Q: What does ML-r2SCAN meta-GGA give for InMn$_{2}$Ni$_{9}$ [R$\bar{3}$, rhombohedral]?
A: The least unscreened plasma energy over polarisations is 4.56 eV.

Q: What does ML-r2SCAN meta-GGA give for CaMgPtGe2 [I-4m2]?
A: The interband ε2 (1.5 eV) is 12.6.